Machine-learning estimates for materials that may not exist

Ag(111)–1L-arsenene interface / ML-r²SCAN+rVV10 with HSE06 band edges (remark: this method failed a lab check) / electron injection barrier 0.52 eV
Pd(110)–1L-MoTe2 interface / ML-r²SCAN+rVV10 with HSE06 band edges (remark: this method failed a lab check) / electron injection barrier 0.85 eV